Surrogate-model predictions

ML-estimated r²SCAN+rVV10 predicts that Y-terminated YB2(11−21) (aluminium diboride type) covered by Ir(111) (remark: this method has passed no lab check, and failed one on pairs that react) has an interfacial work of separation of 3.48 J m-2.